Rough figures, taken from calculations and perturbed at random.

The approximate PBE0 value of the binding energy Eb (positive = bound) for (Ge_Si–O_i)⁺ from Ge_Si⁰ + O_i⁺ for the oxygen-germanium pair (O_i–Ge_Si) in α-quartz SiO2 is -0.2 eV.
Based on approximate HSE06, the binding energy Eb (positive = bound) for p-type limit, EF = Ev for the vacancy-vacancy pair (V_Sn–V_O) in tetragonal SnO is estimated at about 1.53 eV.
For reference, the approximate HSE06 binding energy Eb (positive = bound) for (Al_Si–Mg_Si)⁺ from Al_Si⁰ + Mg_Si⁺ for Al on Si's site next to Mg on Si's site in alpha-quartz SiO2 (P3221) (remark: the host may rearrange around Al_Si–Mg_Si(+1); the host may rearrange around Mg_Si(+1); a lower state of Mg_Si(+1) may be missing) is about 1.98 eV.
For B on Mg's site next to Sc on Mg's site in MgO (Fm-3m), the approximate HSE06 binding energy Eb (positive = bound) for EF = Ev + Eg/2 is about 0.3 eV.
[approximate HSE06] The binding energy Eb (positive = bound) for n-type limit, EF = Ec for the nitrogen-magnesium pair (N_O–Mg_Si) in α-quartz SiO2 (remark: Mg_Si–N_O(-3) may not be converged; Mg_Si–N_O can rearrange into a lower defect) is -2.22 eV.
If approximate HSE06 is used for the copper-indium pair (Cu_i–In_Si) in c-Si, the resulting binding energy Eb (positive = bound) for p-type limit, EF = Ev is about 0.41 eV.
Checked the approximate HSE06 binding energy Eb (positive = bound) for (F_O–Si_Zr)⁺ from F_O⁺ + Si_Zr⁰ for the silicon-fluorine pair (Si_Zr–F_O) in m-ZrO2 and got 0.06 eV.
With the approximate r2SCAN functional, the binding energy Eb (positive = bound) for (Ti_Si–H_i)³⁻ from Ti_Si²⁻ + H_i⁻ for Ti on Si's site next to interstitial H in beta-Si3N4 (P63/m) (remark: some electrons of Ti_Si–H_i(-3) may be the host's own) works out to about -0.1 eV.
When the nitrogen-gallium pair (N_C–Ga_Si) in 4H-SiC (P63mc, No. 186) is treated with approximate HSE06, the binding energy Eb (positive = bound) for (Ga_Si–N_C)⁰ from Ga_Si⁻ + N_C⁺ is about 0.96 eV.
Property: binding energy Eb (positive = bound) for (Zn_Al–V_Al)⁻ from Zn_Al⁻ + V_Al⁰; system: the vacancy-zinc pair (V_Al–Zn_Al) in alpha-Al2O3 (remark: Zn_Al–v_Al can rearrange into a lower defect; v_Al can rearrange into a lower defect); approximate r2SCAN value: about 0.46 eV.
Applied to the lithium-calcium pair (Li_Al–Ca_Al) in w-AlN, approximate HSE06 gives the binding energy Eb (positive = bound) for n-type limit, EF = Ec as about -0.6 eV.
For the magnesium-gallium pair (Mg_Si–Ga_Si) in 4H-SiC (P63mc, No. 186), the approximate HSE06 binding energy Eb (positive = bound) for (Ga_Si–Mg_Si)³⁻ from Ga_Si⁻ + Mg_Si²⁻ is -0.9 eV.
As for the nitrogen-fluorine pair (N_O–F_O) in monoclinic HfO2 (P21/c, No. 14), the binding energy Eb (positive = bound) for (F_O–N_O)³⁺ from F_O⁺ + N_O²⁺ with approximate PBE0 comes out at -0.1 eV.
Within the approximate HSE06 approximation, the binding energy Eb (positive = bound) for n-type limit, EF = Ec for S on C's site next to S on C's site in C (Fd-3m) takes the value 3.15 eV.
